{"compound": "Au (111)–Ca-terminated CaSnO3 (010) interface", "method": "ML-r²SCAN+rVV10 with HSE06 band edges", "n-type barrier height [eV]": 1.62}
{"compound": "orthorhombic EuRu2CP (1 0 1)", "space_group": "#63", "method": "ML-r²SCAN", "surface energy [J/m^2]": 1.60}